Calculated results with some random noise added

crystal	system	functional	remark	result
m-HfO2	C on O's site next to Sr on Hf's site	approximate HSE06	the host may rearrange around C_O–Sr_Hf(+1)	ε(+1/-1) above the valence band maximum 3.23 eV
α-Al2O3	Cu_i interstitial beside nitrogen substituting for oxygen	approximate HSE06	the host may rearrange around N_O–Cu_i(-2)	transition level above valence band (0/-2) 7.82 eV
3C-SiC	C in place of one Si atom beside B replacing a Si atom	approximate HSE06	-	binding energy associated with B_Si(+1) + C_Si(0) → B_Si–C_Si(+1) 0.73 eV